Estimates, from a fitted model

For each compound: ML-estimated band gap [eV]; ML-estimated bulk modulus K [gigapascals]; ML-estimated formation enthalpy [eV per atom]; ML-estimated modulus of rigidity [gigapascals]
LiAlI4, 4.61, 12, -1.03, 6.0
Pb0.59Sn0.41Br2, 3.17, 22, -0.91, 7.6
Al0.77In0.23As0.76P0.24, 2.18, 73, -0.54, 39.2
Ba2Fe2N3Na, 0.62, 58, -0.59, 27.6
Cd0.95Sb0.05Al0.1Te0.9, 1.41, 41, -0.48, 14.8
Cd0.95Cu0.05Cl2, 4.59, 24, -1.30, 10.4
Pnma Lu2Te3, 1.03, 43, -1.47, 23.8
Hf0.15Zr0.85Se2, 1.03, 36, -1.49, 23.1
Na2LiInO3, 3.74, 70, -1.84, 37.6
Sr2LuSbO6, 4.09, 150, -3.04, 78
Li2Sn0.3Mo0.7TeO6, 3.71, 46, -1.86, 28.6
Pmn21 Ag2Cd0.98Zn0.02SiS4, 2.69, 61, -0.57, 17.4
Pb0.86Ge0.14Se, 0.25, 49, -0.46, 23.8
Sn0.2Ge0.8S, 1.45, 36, -0.39, 20.0
Cs0.9Rb0.1PH2O4, 6.95, 23, -2.02, 11.1
KInP4O12, 5.41, 39, -2.43, 28.1